Surrogate-model predictions

| formula | theory | remark | result |
|---|---|---|---|
| bcc W(110) on hexagonal NbAu2(11-20) | ML-estimated r2SCAN+rVV10 | - | work per unit area to separate the interface into two free surfaces 5.32 J m-2 |
| Ta(110)/zircon-type HfSiO4(101) interface | ML-estimated r2SCAN+rVV10 | this method failed a lab check: a work of adhesion's change between two substrates | reversible work per unit area to separate the interface into two free surfaces 1.8 J m-2 |
| orthorhombic MgB7(010) on cubic CdS(110) | ML-estimated r2SCAN+rVV10 | - | work per unit area to separate the interface into two free surfaces 2.39 J m-2 |
| CsCl-type NdCd(110) on orthorhombic SrRuO3(100) | ML-estimated r2SCAN+rVV10 | - | work per unit area to separate the interface into two free surfaces 3.56 J m-2 |
| fluorite-type NiSi2(111) on cubic HfRu(110) | ML-estimated r2SCAN+rVV10 | - | work per unit area to separate the interface into two free surfaces 3.79 J m-2 |
| InSe(0001) [P63/mmc] on orthorhombic Ag3PSe4(010) | ML-estimated r2SCAN+rVV10 | - | work per unit area to separate the interface into two free surfaces 0.26 J m-2 |
| CrB-type TaB(001) on fcc Al(111) | ML-estimated r2SCAN+rVV10 | - | work per unit area to separate the interface into two free surfaces 3.41 J m-2 |
| tetragonal YSi2(101) on monoclinic As2Te3(001) | ML-estimated r2SCAN+rVV10 | this method failed a lab check: work of separation | work per unit area to separate the interface into two free surfaces 1.33 J m-2 |
| orthorhombic Cu2SnTe3(010) on α-Ga(111) | ML-estimated r2SCAN+rVV10 | - | work per unit area to separate the interface into two free surfaces 0.85 J m-2 |
| P63/mmc RhTe(10-11) on I41md NbAs(101) | ML-estimated r2SCAN+rVV10 | - | work per unit area to separate the interface into two free surfaces 2.25 J m-2 |
| Pm-3m ZrIr3(100) on Fddd TiSi2(111) | ML-estimated r2SCAN+rVV10 | - | work per unit area to separate the interface into two free surfaces 5.15 J m-2 |
| FeB-type ZrGe(001) on tetragonal MgH2(100) | ML-estimated r2SCAN+rVV10 | this method failed a lab check: work of separation | work per unit area to separate the interface into two free surfaces 1.19 J m-2 |
| cubic ZrMo2(111) on orthorhombic SrSn(001) | ML-estimated r2SCAN+rVV10 | - | work per unit area to separate the interface into two free surfaces 2.34 J m-2 |
| D022 NbGa3(001) on cubic CdSe(100) | ML-estimated r2SCAN+rVV10 | this method failed a lab check: work of separation | work per unit area to separate the interface into two free surfaces 1.63 J m-2 |
| cubic LaMg2(100) on tetragonal AgLaOS(001) | ML-estimated r2SCAN+rVV10 | this method failed a lab check: work of separation | work per unit area to separate the interface into two free surfaces 2.81 J m-2 |
| B2 ErMg(111) on hexagonal Tm(0001) | ML-estimated r2SCAN+rVV10 | - | work per unit area to separate the interface into two free surfaces 2.35 J m-2 |